Surrogate-model predictions

When the Si_B-Cl_i pair in zinc-blende BAs is calculated with estimated HSE06, the binding energy evaluated at mid-gap is 0.51 eV. When the Al_i-Ni_i pair in α-Al2O3 in R-3c is calculated with ML-predicted HSE06, the association energy for Al_i(+3) + Ni_i(+1) → Al_i–Ni_i(+4) is -1.19 eV. When a Li atom at an interstitial site beside Bi in place of one Si atom in diamond cubic Si is calculated with estimated HSE06, the binding energy of the complex formed via Bi_Si(+1) + Li_i(+1) → Bi_Si–Li_i(+2) is -0.36 eV. When As on Si's site next to interstitial Cr in SiGe, ordered as zinc blende (the real alloy is random) is calculated with ML-estimated HSE06, the binding energy associated with As_Si(+1) + Cr_i(0) → As_Si–Cr_i(+1) is 0.18 eV. We ran ML-estimated HSE06 on the Fe_Si-Li_i pair in quartz (SiO2) in P3221 and found that its pair binding energy (Fe_Si(0) + Li_i(+1) → Fe_Si–Li_i(+1)) is 0.15 eV. We ran ML-HSE06 on Si substituting for Sn next to an extra, interstitial Na atom in litharge-type SnO and found that its binding energy of the neutral pair is 0.2 eV. When a nearest-neighbor pair of W in place of one Hf atom and Re replacing a Hf atom in HfZrO4 in Pc (an ordered alloy) is calculated with ML-predicted HSE06, the energy lowering upon pairing, Re_Hf(+1) + W_Hf(+2) → Re_Hf–W_Hf(+3) is 0.03 eV. We ran ML-estimated HSE06 on Ca on Ge's site next to Y on Ge's site in α-quartz GeO2 in P3121 and found that its binding energy (positive if they attract) (Ca_Ge(-1) + Y_Ge(-1) → Ca_Ge–Y_Ge(-2)) is 0.22 eV. When W on Ga's site next to interstitial Ga in α-GaN is calculated with ML-HSE06, the complex binding energy for total charge +4 is -0.65 eV. We ran ML-predicted HSE06 on one Al atom in place of a host In atom and an interstitial Na atom side by side in In0.5Ga0.5As, with In and Ga in alternate (001) planes (the real alloy is mostly random) and found that its binding energy for Al_In(0) + Na_i(+1) → Al_In–Na_i(+1) is -0.09 eV. We ran surrogate HSE06 on a nearest-neighbor pair of a bromine atom occupying a nitrogen site and a boron atom occupying an aluminum site in 2H-AlN and found that its E_B (neutral) is 1.46 eV. We ran ML-predicted HSE06 on F at an interstitial site in the first coordination shell of substitutional S on the N site in cubic BN and found that its pair binding energy (S_N(+1) + F_i(0) → S_N–F_i(+1)) is 0.3 eV.